The ML-estimated Debye temperature exhibited by Bi₉P₂HO₁₈ is 241 kelvin.

The ML-estimated high-frequency dielectric constant exhibited by Sr3MgV2O9 is 3.32.

The ML-estimated E_g exhibited by LiIn(SiSe3)2 is 2.5 electron-volts.

The ML-estimated Debye temperature exhibited by P6₃/mmc BiPtGe is 211 kelvin.